# Neural-network predictions (not calculations)

ML-r2SCAN on a learned potential's paths run on ZnInScO₄ (R3m, #160), Zn vacancy migration, ion charge: 2, path: the easiest finished: diffusion barrier = 1.19 eV